# Estimates from a network trained on simulations for real and hypothetical materials (not calculations)

[ML-PBE0] LuReO5 (C2221): static k value = 7
[ML-r²SCAN] Te in Ta at 450 K: grain boundary segregation free energy = -1.0 eV
[ML-r2SCAN, quasi-harmonic to first order] CdPtO₃ (R3̄, rhombohedral): mean linear thermal expansion coefficient at 300 K from r2SCAN = 6 10⁻⁶/K
[ML-r²SCAN] Mg₃InAlO₆ (R3m, rhombohedral): incompressibility = 153 GPa
[ML-r2SCAN+rVV10] amorphous Hf55Si20Al17Nb8 oxide (remark: a learned potential made the glass): energy of formation from the elements = -3.4 eV atom⁻¹
[ML-r²SCAN] Sc₂ZnGeSbO₈ (P1̄, triclinic), (1̄11) face: surface formation energy = 0.7 J/m^2
[ML-r²SCAN] PbGaF5 (P-1): incompressibility = 51 GPa
[ML-r2SCAN+rVV10 with HSE06 band edges] P4/nmm BiOCl(001) on I-42m Cu2HgSiTe4(001): ΔE_v (BiOCl relative to Cu₂HgSiTe₄) = -3.4 eV
[ML-r2SCAN with HSE06 band edges] Cu2ZnSnS4 (I-42m), Li on Zn's site, in the growth that favours it most (remark: further charges may be stable): ΔH_f (E_F = E_VBM + E_g/2) = 0.2 eV
[ML-HSE] Mg₆SeTe₅ (C2/m, monoclinic), point defect V_Se (remark: further charges may be stable): (0/+1) CTL above the VBM = 1.5 eV
[ML-r²SCAN] Fe₉Al (R3̄m, rhombohedral): elastic shear modulus = 69 GPa
[ML-r2SCAN+rVV10] CsRb3I4 (Cmmm): incompressibility = 12 GPa
[ML-r2SCAN+rVV10] Cu(001) on TiAl-ended Ti3AlN(111) (antiperovskite structure) (remark: this method failed a lab check): work of interfacial separation per unit area = 4.1 J/m^2
[ML-r2SCAN with HSE06 band edges] stannic oxide (P4₂/mnm, tetragonal), point defect Oᵢ, at the defect's most favorable μ limit (remark: further charges may be stable): ΔH_f (E_F = E_VBM + E_g/2) = 3.8 eV
[ML-r²SCAN] Ti₁₀O₁₃N₃ (Cmcm, orthorhombic): estimated bandgap = 0.0 eV
[ML-r²SCAN] NdTe₂Se (Cmcm, orthorhombic), (001) face: WF = 5.0 eV